{"compound": "La2YMg2Sc", "space_group": "C2/m, no. 12", "method": "ML-r²SCAN", "interband ε2 (1.25 eV)": 34.3}
{"compound": "Y8O3AsS4", "space_group": "C222, no. 21", "method": "ML-r2SCAN+rVV10", "interband ε2 (1.25 eV)": 15.9}
{"compound": "LaMg4Cu", "space_group": "P-62m, no. 189", "method": "ML-r²SCAN", "interband ε2 (1.25 eV)": 33.3}
{"compound": "PdAg2Au4", "space_group": "Cmmm, no. 65", "method": "ML-r²SCAN", "interband ε2 (1.25 eV)": 15.0}